ML-r2SCAN predicts that MgSi$_{2}$ [#12] has a shear modulus G of 29.7 GPa.
ML-r²SCAN with HSE06 band edges gives a ZrRuSi/3C-SiC (110) Schottky contact (remark: this method failed a lab check) a Schottky barrier Φ$_{n}$ of 0.50 eV.
ML-r²SCAN+U and HSE06 predicts that FeMg$_{2}$NbO$_{6}$ [#146] has a static dielectric constant κ of 20.4.
ML-r²SCAN+U predicts that the NiO$_{4}$Y (100) surface [#2] (from the bulk band edges) has an E$_{vac}$ − E$_{VBM}$ of 6.25 eV.
ML-HSE06 + spin-orbit coupling predicts that In0.125Ga0.875As/AlP0.625Sb0.375 on GaAs(001) (remark: this method failed a lab check) has a valence band discontinuity ΔE$_{v}$ (positive if higher in In$_{0.125}$Ga$_{0.875}$As) of 0.10 eV.
ML-r²SCAN+rVV10 gives the KSc$_{12}$Te$_{15}$ (11-21) surface [#189] an electron work function of 3.73 eV.
ML-r²SCAN+rVV10 gives the HfS$_{5}$SnSr (20-1) surface [#15] an E$_{vac}$ − E$_{VBM}$ of 6.06 eV.
ML-r2SCAN predicts that the ruthenium tetraphosphide (131) surface [#14] has a specific surface energy of 1.36 J/m2.
ML-r2SCAN gives Al$_{5}$CaPdPt [#44] a bare plasma frequency ω$_{pl}$ of 5.16 eV.
ML-r²SCAN+rVV10 predicts that the tetragonal CdGeAs$_{2}$ (100)/hexagonal BeO (10-10) interface (remark: this method failed a lab check) has an ideal work of separation of 0.47 J/m2.
ML-BEEF-vdW, on RPBE's structures predicts that the Ge$_{3}$Mn$_{8}$Si$_{4}$Y$_{2}$ (001) surface [#129] has an E$_{ads}$ of OH (BEEF-vdW) of -1.56 eV.
ML-r2SCAN gives the Ca$_{2}$FeGe$_{2}$O$_{7}$ (101) surface [#113] an E$_{vac}$ − E$_{VBM}$ of 3.72 eV.
ML-r²SCAN+rVV10 predicts that the neutral point defect Va$_{Se}$ in As$_{2}$Hg$_{3}$MgSe$_{4}$Y$_{2}$ [#6] (Se-rich conditions) has a defect formation enthalpy ΔH$_{f}$ of 2.24 eV.
ML-r2SCAN gives InNSc [#129] a bare plasma frequency ω$_{pl}$ of 5.25 eV.
an ML model of the study of a defect (r²SCAN, against HSE06's band edges) predicts that the point defect Te$_{Fr}$ in FrGdO$_{2}$ [#21] (remark: further charges may be stable) has a defect formation energy at mid-gap under the most favorable growth conditions of 1.76 eV.
ML-r2SCAN predicts that an YPt$_{2}$/O-terminated diamond (110) Schottky contact has an energy per unit interface area of 0.00 J/m2.